At the ML-r2SCAN+rVV10 level, cubic ScPd3(100)/B1 HoN(100) (remark: this method failed a lab check) shows a work of separation of 2.01 J/m².
According to ML-r2SCAN+rVV10, cubic BaF2(110)/orthorhombic Y3TaO7(100) (remark: this method failed a lab check) has a work of separation of 1.25 J/m².
According to ML-r2SCAN+rVV10, orthorhombic CrB(021)/B1 HoS(100) (remark: this method failed a lab check) has a work of separation of 2.55 J/m².
According to ML-r2SCAN+rVV10, hexagonal LaCu2(10-11)/cubic SrO(100) (remark: this method failed a lab check) has a work of separation of 0.87 J/m².
At the ML-r2SCAN+rVV10 level, tetragonal PdHg(101)/rhombohedral CdCN2(01-12), lattice match 2 (remark: this method failed a lab check) shows a work of separation of 0.71 J/m².
At the ML-r2SCAN+rVV10 level, cubic AuZn(110)/orthorhombic Sn2S3(001) (remark: this method failed a lab check) shows a work of separation of 0.61 J/m².
At the ML-r2SCAN+rVV10 level, tetragonal Sr3SiO5(110)/rhombohedral Sr3P2O8(0001) (remark: this method failed a lab check) shows a work of separation of 1.23 J/m².
According to ML-r2SCAN+rVV10, orthorhombic BaMgF4(010)/tetragonal AlGaAs2(100) [zincblende (110)] (remark: this method failed a lab check) has a work of separation of 0.78 J/m².
At the ML-r2SCAN+rVV10 level, Pm-3m NbO(110) on P63/mmc LiTiO2(0001) (remark: this method failed a lab check) shows a work of separation of 1.83 J/m².
According to ML-r2SCAN+rVV10, cubic LaRh2(100)/rhombohedral Bi2Te3(0001), lattice match 2 (remark: this method failed a lab check) has a work of separation of 1.97 J/m².
At the ML-r2SCAN+rVV10 level, tetragonal YB4(001)/rhombohedral LaCuO2(01-12) (remark: this method failed a lab check) shows a work of separation of 2.13 J/m².
At the ML-r2SCAN+rVV10 level, monoclinic As2Te3(001)/monoclinic Ir4Si5(100) (remark: this method failed a lab check) shows a work of separation of 1.56 J/m².
At the ML-r2SCAN+rVV10 level, Pbcn Mo2C(010) on Fm-3m YH2(111) (remark: this method failed a lab check) shows a work of separation of 2.76 J/m².
According to ML-r2SCAN+rVV10, cubic ScPd3(111)/tetragonal WSi2(001) (remark: this method failed a lab check) has a work of separation of 3.87 J/m².
According to ML-r2SCAN+rVV10, cubic Ar(100)/cubic CaO(100) (remark: this method failed a lab check) has a work of separation of 0.13 J/m².
According to ML-r2SCAN+rVV10, Fdd2 PdF4(010) on Pbcn W2C(010) (remark: this method failed a lab check) has a work of separation of 5.42 J/m².